Crystal; Symmetry; Theory; R(650 nm) [%]
SrPdZn2; R-3m; ML-DFT-r2SCAN; 70.8